Cu2NiTi3O8 [P-1] / ML-HSE06 / predicted least direct gap 2.30 eV
Zr2MnZn [P4/mmm] / ML-r²SCAN / interband ε2 (1.5 eV) 22.4
Ba4AsSe2 [I41/amd] / ML-r2SCAN+rVV10 / states at Fermi level with spin-orbit coupling 0.277 per eV per atom
AlZnInAg [C2/m] / ML-r²SCAN / unscreened plasma energy of free electrons 7.35 eV